Learned estimates of DFT results for possibly hypothetical materials (not calculations).

compound; symmetry; case; functional; remark; result
a-Se₀.₇₄Ga₀.₁₄As₀.₁₂; -; -; ML-r²SCAN+D3; a learned potential made the glass; formation energy -0.16 eV/atom
Na₃CuAl₄O₁₂; R3, No. 146; -; ML-r2SCAN; -; compression modulus 144 GPa
MgMoO₄; I4₁/a, No. 88; Mo self-interstitial; ML-HSE06; further charges may be stable; (+1/0) thermodynamic transition level above the valence band edge 3.71 eV
MgCd₃Te₈; P6₃mc, No. 186; -; ML-r²SCAN+rVV10; -; CBM effective mass 0.50 m_0
Ca₃Sc₂Si₃O₁₂ garnet; -; neutral Si vacancy defect, Si-rich limit; ML-r2SCAN; -; E_f 13.82 eV
HfPt₂Pd (001); Pmmn, No. 59; -; an ML model of the study of adsorption in HSE06+D4 (starting from r²SCAN+rVV10's structures); -; E_ads of NH₃ (HSE06+D4) -1.11 eV
KNbO₃/Ba₀.₅Sr₀.₅TiO₃ heterojunction, strained to PrScO₃ (001); -; -; an ML model of a dielectric-dependent hybrid + spin-orbit coupling; this method failed a lab check; ΔE_v (KNbO₃ relative to Ba₀.₅Sr₀.₅TiO₃) -0.12 eV
ZrO(NO₃)₂; I2₁2₁2₁, No. 24; -; ML-r²SCAN+U+rVV10; -; enthalpy of formation -1.27 eV/atom
TaN(100)/1L BiOCl contact; -; -; ML-r²SCAN+rVV10 with HSE06 band edges; this method failed a lab check; electron barrier height -0.64 eV
Mg₃Al₂Se₆ (10-14); R3, No. 146; from the bulk band edges; ML-HSE06; -; ionization potential 6.65 eV
palmierite-type Ba₃(PO₄)₂ (0001); -; from the bulk band edges; ML-r2SCAN; -; ionization potential 4.55 eV
a-Y₀.₅₇Al₀.₂₉Hf₀.₁₄Ox; -; -; ML-r²SCAN+rVV10; a learned potential made the glass; Young's modulus 124 GPa
C₉H₉F₃N₂O₃; P-1, No. 2; -; ML-r²SCAN+rVV10; -; CBM effective mass 7.3 m_0
ZrTi₂Nb₆; C2/m, No. 12; -; ML-r2SCAN; -; enthalpy of formation 0.07 eV/atom
PbBiO₂I; Cmcm, No. 63; -; ML-r2SCAN; -; compression modulus 42.5 GPa
Sc3V3TaN8; R-3m; -; ML-HSE06; -; estimated band gap 0.00 eV